amorphous Si44La39K17 oxide
functional: ML-r2SCAN+rVV10
remark: a learned potential made the glass
modulus of elasticity: 63 GPa

Mg0.5Ta0.44Hf0.06O1.72 glass
functional: ML-r2SCAN+rVV10
remark: a learned potential made the glass
modulus of elasticity: 116 GPa

B0.35Si0.23Ba0.22Al0.2O1.5 glass
functional: ML-r2SCAN+rVV10
remark: a learned potential made the glass
modulus of elasticity: 49.6 GPa

aluminum silicon oxynitride glass (Si/(Al+Si) = 0.39, N/(N+O) = 0.25)
functional: ML-r2SCAN+rVV10
remark: a learned potential made the glass
modulus of elasticity: 153 GPa

amorphous Ta88Mg12 oxide
functional: ML-r2SCAN+rVV10
remark: a learned potential made the glass
modulus of elasticity: 95 GPa

Zr0.35Sr0.26Al0.23Ba0.16O1.47 glass
functional: ML-r2SCAN+rVV10
remark: a learned potential made the glass
modulus of elasticity: 78 GPa

amorphous Si95K5 oxide
functional: ML-r2SCAN+rVV10
remark: a learned potential made the glass
modulus of elasticity: 63 GPa

Se0.45Ga0.34Ge0.21 glass
functional: ML-r2SCAN+rVV10
remark: a learned potential made the glass
modulus of elasticity: 49.5 GPa

Te0.69Ga0.26In0.05 glass
functional: ML-r2SCAN+rVV10
remark: a learned potential made the glass
modulus of elasticity: 24.7 GPa

Si0.48P0.35Na0.17O1.92 glass
functional: ML-r2SCAN+rVV10
remark: a learned potential made the glass
modulus of elasticity: 48.9 GPa

Se0.67As0.15Si0.12In0.06 glass
functional: ML-r2SCAN+rVV10
remark: a learned potential made the glass
modulus of elasticity: 14.7 GPa

aluminum lanthanum oxynitride glass (La/(Al+La) = 0.23, N/(N+O) = 0.3)
functional: ML-r2SCAN+rVV10
remark: a learned potential made the glass
modulus of elasticity: 133 GPa